Estimates, from a fitted model

Columns: ML-estimated direct gap [eV]; ML-estimated atomic volume [Å³]
KBa3IrO6 | 0.73 17.05
Sr₂Y₂Zr₂C₃O₁₅ | 5.81 12.82
Mo₀.₉₇La₀.₀₃S₂ | 1.72 17.93
Ta₀.₅₄Zr₀.₅N₀.₅Se₁.₄₆ | 0.89 20.1
Al0.816La0.204In1.96Ga1.02P4 | 2.17 23.1
O₀.₂₇Ge₀.₇₃B₃ (Imma) | 2.45 9.73
Tl2HfI6 (Pc) | 2.43 39.4
BaN₂Ti | 1.85 16.19
Cd₃Te₂Cl₂ (I2₁3) | 3.07 28.6
Cr4Cu2O7 | 2.57 10.48
GeAs₂H₁₆C₆Br₂ | 4.71 12.31
Li₀.₉₈Cu₀.₀₂ErSe₂ | 3.23 22.8
Li₂GeTe₃ (Cmc2₁) | 1.20 28.8
Ag₃PO₃ (R3c) | 2.64 13.99
Ba₀.₂₄Sr₀.₇₆TiO₃ | 3.73 12.13
CeAg2I5 | 1.99 36.7
ZrAgPI₂ | 1.33 28.1
BaAl₄Yb₄O₁₃ | 3.05 11.03
ScAgSSe | 2.08 21.1
Al₂BiS₄ | 2.67 23.5
Al10H4Br2N4O4 | 4.75 13.47
Rb₂RhC₂ | 2.06 26.0
Mo₀.₉₅La₀.₀₅S₂ | 1.60 18.10
K₃VB₆O₁₃ | 3.74 12.78